Estimated by a model fitted to DFT

When a film of CoB (001) (Pnma) on HfIr$_{3}$ (100) (Pm$\bar{3}$m) is calculated with ML-r²SCAN+rVV10, the ideal work of separation is 4.9 J/m².

When I4/mcm Cr5B3(001) on Pm-3m TiRe(111) is calculated with ML-r²SCAN+rVV10, the ideal work of separation is 5.78 J/m².

When I4/mmm Bi2O2Se(112) on Pnma TaVO5(100) is calculated with ML-r²SCAN+rVV10, the ideal work of separation is 0.39 J/m².

When Pm-3m CsAu(110) on Fm-3m MnO(100) is calculated with ML-r²SCAN+rVV10, the ideal work of separation is 0.54 J/m².

When a film of YNi$_{2}$ (111) (Fd$\bar{3}$m) on GdAlO$_{3}$ (110) (Pnma) is calculated with ML-r²SCAN+rVV10 (remark: this method failed a lab check: work of separation), the ideal work of separation is 2.56 J/m².

When a film of Tb$_{2}$O$_{2}$Te (103) (I4/mmm) on RbLaSe$_{2}$ (0001) (R$\bar{3}$m) is calculated with ML-r²SCAN+rVV10, the ideal work of separation is 0.23 J/m².

We ran ML-r²SCAN+rVV10 on a film of W (100) (Pm$\bar{3}$n) on La (100) (Fm$\bar{3}$m) and found that its ideal work of separation is 3.61 J/m².

When a film of CoSi (111) (P2$_{1}$3) on YB$_{12}$ (111) (Fm$\bar{3}$m) is calculated with ML-r²SCAN+rVV10, the ideal work of separation is 4.46 J/m².

We ran ML-r²SCAN+rVV10 on a film of Ir$_{4}$Si$_{5}$ (100) (P2$_{1}$/m) on SrF$_{2}$ (111) (Fm$\bar{3}$m) (remark: this method failed a lab check: work of separation) and found that its ideal work of separation is 0.61 J/m².

We ran ML-r²SCAN+rVV10 on a film of KLaTe$_{2}$ (11$\bar{2}$0) (R$\bar{3}$m) on Sr$_{2}$ZnN$_{2}$ (001) (I4/mmm) and found that its ideal work of separation is 0.61 J/m².

When a film of ThSe (100) (Fm$\bar{3}$m) on BeSe (100) (F$\bar{4}$3m) is calculated with ML-r²SCAN+rVV10 (remark: this method failed a lab check: work of separation), the ideal work of separation is 0.72 J/m².

We ran ML-r²SCAN+rVV10 on Pm-3m TbZn(100) on Fd-3m Gd2Sn2O7(110) (remark: this method failed a lab check: work of separation) and found that its ideal work of separation is 2.51 J/m².

When Cmcm CaAg(001) on Fd-3m Ge(111) is calculated with ML-r²SCAN+rVV10 (remark: this method failed a lab check: work of separation), the ideal work of separation is 1.99 J/m².

When V (110)/Nb$_{2}$O$_{5}$ (110) is calculated with ML-r²SCAN+rVV10 (remark: this method failed a lab check: a work of adhesion's change between two substrates), the ideal work of separation is 3.11 J/m².

We ran ML-r²SCAN+rVV10 on a film of Nb$_{2}$C (201) (Pnma) on RbNdO$_{2}$ (0001) (R$\bar{3}$m) (remark: this method failed a lab check: work of separation) and found that its ideal work of separation is 0.53 J/m².

When a film of K (100) (Im$\bar{3}$m) on Lu (10$\bar{1}$0) (P6$_{3}$/mmc) is calculated with ML-r²SCAN+rVV10, the ideal work of separation is 0.74 J/m².

We ran ML-r²SCAN+rVV10 on P63/mmc Nb2GaC(0001) on Im-3m W(100) and found that its ideal work of separation is 5.31 J/m².

When a film of Ti (10$\bar{1}$0) (P6$_{3}$/mmc) on MgB$_{2}$ (10$\bar{1}$1) (P6/mmm) is calculated with ML-r²SCAN+rVV10, the ideal work of separation is 3.94 J/m².

We ran ML-r²SCAN+rVV10 on a film of NbAs (001) (I4$_{1}$md) on Zr$_{3}$GeO$_{8}$ (101) (I$\bar{4}$2m) (remark: this method failed a lab check: work of separation) and found that its ideal work of separation is 2.26 J/m².

We ran ML-r²SCAN+rVV10 on Fm-3m TiN(100) on Pm-3m BaZrO3(100) (remark: this method failed a lab check: work of separation) and found that its ideal work of separation is 2.45 J/m².

When P63/mmc Hf(10-11) on I4/mcm Mo5Ge3(101) is calculated with ML-r²SCAN+rVV10, the ideal work of separation is 4.21 J/m².

We ran ML-r²SCAN+rVV10 on a film of Cs$_{2}$ZrCl$_{6}$ (110) (Fm$\bar{3}$m) on CaPtO$_{3}$ (110) (Cmcm) and found that its ideal work of separation is 0.67 J/m².

When a film of Cu (110) (Fm$\bar{3}$m) on MnF$_{2}$ (110) (P4$_{2}$/mnm) is calculated with ML-r²SCAN+rVV10 (remark: this method failed a lab check: work of separation), the ideal work of separation is 0.79 J/m².

When Ca(001) on Zr-ended Zr2SnC(0001) (211 MAX structure) is calculated with ML-r²SCAN+rVV10 (remark: this method has passed no lab check, and failed one on pairs that react), the ideal work of separation is 1.83 J/m².